formula, symmetry, theory, permittivity at 633 nm (ε2)
Y5Sc12Si3As7S7, C2, ML-DFT (r2SCAN), 8.7
CoP, R3m, ML-DFT (r2SCAN), 21.2
DyZnSn, P63/mmc, ML-DFT (r2SCAN), 25.7
Chevrel-phase YMo6Se8, -, ML-r²SCAN+rVV10, 11.5